Machine-learning estimates, not calculations

At the ML-estimated r²SCAN+rVV10 level, Ta₂B(001) [I4/mcm] on CaNb₂O₄(100) [Pbcm] (remark: this method failed a lab check: work of separation) shows a W_sep of 1.94 J m⁻².
At the ML-estimated r²SCAN+rVV10 level, the ReB₂(112̄0)–Au(001) interface (remark: this method has passed no lab check, and failed one on pairs that react) shows a W_sep of 3.11 J m⁻².
According to ML-estimated r²SCAN+rVV10, BeO(101̄0) [P6₃mc] on In₂Si₂O₇(010) [C2/m] has a W_sep of 0.94 J m⁻².
At the ML-estimated r²SCAN+rVV10 level, Y(0001) on LiGaO2(100) (β-NaFeO2 structure) (remark: this method failed a lab check: a work of adhesion's change between two substrates) shows a W_sep of 2.7 J m⁻².
According to ML-estimated r²SCAN+rVV10, Fd-3m Co3O4(110) on Fm-3m SrF2(110) has a W_sep of 1.11 J m⁻².
At the ML-estimated r²SCAN+rVV10 level, Fm-3m YSb(100) on I41md NbP(101) shows a W_sep of 1.66 J m⁻².
According to ML-estimated r²SCAN+rVV10, AlF₃(101̄4) [R3̄c] on SiO₂(101̄1) [P3₂21] has a W_sep of 2.01 J m⁻².
According to ML-estimated r²SCAN+rVV10, Mo₃B₂(201) [P4/mbm] on SrAs(101̄0) [P6̄2m] (remark: this method failed a lab check: work of separation) has a W_sep of 2.41 J m⁻².
At the ML-estimated r²SCAN+rVV10 level, the PbO(001)–Tl(0001) interface (remark: this method failed a lab check: a work of adhesion's change between two substrates) shows a W_sep of 0.39 J m⁻².
According to ML-estimated r²SCAN+rVV10, P-62m TaN(10-11) on P63/mmc Ti2GaC(0001) has a W_sep of 4.24 J m⁻².
According to ML-estimated r²SCAN+rVV10, MnGa(001) [P4/mmm] on TiIr₃(111) [Pm3̄m] has a W_sep of 4.71 J m⁻².
According to ML-estimated r²SCAN+rVV10, LiRhO₂(0001) [R3̄m] on GaN(111)A [F4̄3m] has a W_sep of 2.54 J m⁻².
According to ML-estimated r²SCAN+rVV10, Hf₂N₂S(0001) [P3̄m1] on 6H SiC(0001)B has a W_sep of 1.92 J m⁻².
At the ML-estimated r²SCAN+rVV10 level, the CaMoO₄(112)–Zn(0001) interface (remark: this method failed a lab check: a work of adhesion's change between two substrates) shows a W_sep of 0.39 J m⁻².
According to ML-estimated r²SCAN+rVV10, the BaSO₄(100)–Ti(0001) interface (remark: this method failed a lab check: a work of adhesion's change between two substrates) has a W_sep of 1.15 J m⁻².
At the ML-estimated r²SCAN+rVV10 level, TaO₂(101) [P4₂/mnm] on Al₂O₃(0001) [R3̄c] (remark: this method failed a lab check: work of separation) shows a W_sep of 1.6 J m⁻².
At the ML-estimated r²SCAN+rVV10 level, Nb₂C(100) [Pnma] on FeAl₆(001) [Cmcm] shows a W_sep of 4.28 J m⁻².
At the ML-estimated r²SCAN+rVV10 level, Pm-3n Mo3Si(111) on P-3m1 Li2CeP2(0001) (remark: this method failed a lab check: work of separation) shows a W_sep of 2.36 J m⁻².
At the ML-estimated r²SCAN+rVV10 level, MoS₂(0001) [P6₃/mmc] on Ar(111) [Fm3̄m] shows a W_sep of 0.15 J m⁻².
According to ML-estimated r²SCAN+rVV10, P4/mmm FePt(101) on Pm-3m VIr3(111) has a W_sep of 4.9 J m⁻².
According to ML-estimated r²SCAN+rVV10, I-43d Cu15Si4(100) on Fm-3m TaC(100) has a W_sep of 2.32 J m⁻².
At the ML-estimated r²SCAN+rVV10 level, InGaAs₂(100) [P4̄m2] [zincblende (110)] on CsN₃(110) [I4/mcm] shows a W_sep of 0.18 J m⁻².
At the ML-estimated r²SCAN+rVV10 level, Tl(0001) on B-ended ReB2(0001) (rhenium diboride structure) (remark: this method has passed no lab check, and failed one on pairs that react) shows a W_sep of 1.01 J m⁻².
According to ML-estimated r²SCAN+rVV10, TaSi₂(0001) [P6₄22] on AlF₃(0001) [R3̄c] (remark: this method failed a lab check: work of separation) has a W_sep of 0.86 J m⁻².